Estimated by a model fitted to DFT

* film of nickel disilicide (110) on sodium magnesium fluoride (010): ML-r2SCAN+rVV10 (remark: this method failed a lab check: work of separation) ideal work of separation 0.33 J/m²
* film of Nb3B4 (001) on tantalum nitride (10-11) [P-6m2]: ML-r2SCAN+rVV10 ideal work of separation 3.83 J/m²
* film of SrTl (110) on cubic zirconia (110): ML-r2SCAN+rVV10 (remark: this method failed a lab check: work of separation) ideal work of separation 1.32 J/m²
* film of tungsten disilicide (001) on scandium digermanide (010): ML-r2SCAN+rVV10 ideal work of separation 2.69 J/m²
* film of Zr5Ge3 (10-10) on holmium arsenide (100): ML-r2SCAN+rVV10 ideal work of separation 2.19 J/m²
* film of Sc3InN (110) on SrMg2N2 (0001): ML-r2SCAN+rVV10 (remark: this method failed a lab check: work of separation) ideal work of separation 1.55 J/m²
* nickel (111)/Mo-ended dimolybdenum boride (001) interface: ML-r2SCAN+rVV10 (remark: this method has passed no lab check, and failed one on pairs that react) ideal work of separation 4.94 J/m²
* film of cobalt monoboride (210) on calcium monophosphide (10-10): ML-r2SCAN+rVV10 (remark: this method failed a lab check: work of separation) ideal work of separation 2.14 J/m²
* Ag(001) on Zr-ended ZrB2(0001) (aluminium diboride structure): ML-r2SCAN+rVV10 (remark: this method has passed no lab check, and failed one on pairs that react) ideal work of separation 3.29 J/m²
* film of titanium disilicide (010) [Fddd] on magnesium diboride (10-11): ML-r2SCAN+rVV10 ideal work of separation 2.52 J/m²
* Y(0001) on LaGaO3(010) (orthorhombic perovskite structure): ML-r2SCAN+rVV10 (remark: this method failed a lab check: a work of adhesion's change between two substrates) ideal work of separation 3.86 J/m²
* film of molybdenum disilicide (110) on ThIr5 (0001): ML-r2SCAN+rVV10 ideal work of separation 5.3 J/m²